These calculated values have been blurred a little, so none is exact

β-Ga2O3 (space group C2/m), N on O's site next to Zn on Ga's site
functional: approximate HSE06 hybrid DFT
(+3/+2) level relative to the valence band maximum: 1.5 eV

wurtzite GaN, Al(Ga)-Si(Ga) associate
functional: approximate HSE06 hybrid DFT
complex binding energy (E_F = E_v + E_g/2, positive = bound): 0.41 eV

alpha-Al₂O₃ (space group R3̄c), C(Al)-Zn(Al) associate
functional: approximate HSE06 hybrid DFT
remark: C_Al–Zn_Al(-6) has rearranged away from the named sites; the host may rearrange around C_Al–Zn_Al(-6); C_Al–Zn_Al(-6) may not be converged; the host may rearrange around C_Al(-3)
complex binding energy ((C(Al)–Zn(Al))′′′′′′ formed from C(Al)′′′ + Zn(Al)′ + 2 e⁻, positive = bound): 2.36 eV

B4 ZnO, Cu(Zn)-F(O) associate
functional: approximate HSE06 hybrid DFT
(+1/0) level relative to the valence band maximum: 2.21 eV

HfZrO4 (space group Pc), N migration by the interstitial mechanism, ordered ferroelectric, charge +3
functional: approximate r2SCAN meta-GGA
barrier to migration in the [1 1̄ 0] direction: 1.15 eV

ferroelectric orthorhombic HfO₂, C(O)-Si(Hf) associate
functional: approximate HSE06 hybrid DFT
remark: some electrons of C_O–Si_Hf(-4) may be the host's own
complex binding energy ((C(O)–Si(Hf))′′′′ formed from C(O)′′ + Si(Hf)′′, positive = bound): 0.17 eV

diamond cubic Si, Cᵢ-Hᵢ associate
functional: approximate HSE06 hybrid DFT
(+1/0) level relative to the valence band maximum: 0.73 eV

A-La₂O₃, Al(La)-N(O) associate
functional: approximate HSE06 hybrid DFT
remark: the host may rearrange around Al_La–N_O(+7); Al_La–N_O(+7) may not be converged; the host may rearrange around N_O(+7); N_O(+7) may not be converged
complex binding energy (Fermi level at the host's own trapped hole's level, positive = bound): 1.25 eV

4H-SiC (space group P63mc), Cl on C's site next to a vacancy of C
functional: approximate HSE06 hybrid DFT
complex binding energy ((Cl(C)–V(C))•• formed from Cl(C)•• + V(C)×, positive = bound): 2.11 eV

monoclinic ZrO₂ (space group P2₁/c), Nb(Zr)-Sc(Zr) associate
functional: approximate HSE06 hybrid DFT
complex binding energy (neutral pair from neutral constituents, positive = bound): 3.69 eV

bixbyite In₂O₃ (space group Ia3̄), C(O)-W(In) associate
functional: approximate HSE06 hybrid DFT
remark: C_O–W_In(+6) has rearranged away from the named sites; the host may rearrange around C_O–W_In(+6); C_O–W_In(+6) may not be converged; C_O–W_In(+5) has rearranged away from the named sites; the host may rearrange around C_O–W_In(+5); C_O–W_In(+5) may not be converged; a level of C_O–W_In may be missing
(+6/+5) level's depth below the conduction band minimum: 1.46 eV

zinc-blende SiGe (space group F4̄3m), C(Si)-Fᵢ associate, an ordered alloy
functional: approximate HSE06 hybrid DFT
remark: C_Si–F_i(+1) can rearrange into a lower defect; C_Si–F_i(-1) can rearrange into a lower defect
(+1/−1) level relative to the valence band maximum: 0.68 eV

cubic GaAs, C(As)-V(As) associate
functional: approximate HSE06 hybrid DFT
remark: v_As can rearrange into a lower defect
complex binding energy ((C(As)–V(As))′′ formed from C(As)′ + V(As)′, positive = bound): -0.34 eV

rutile SnO₂, In(Sn)-In(Sn) associate
functional: approximate HSE06 hybrid DFT
complex binding energy ((In(Sn)–In(Sn))′ formed from In(Sn)′ + In(Sn)×, positive = bound): 0.27 eV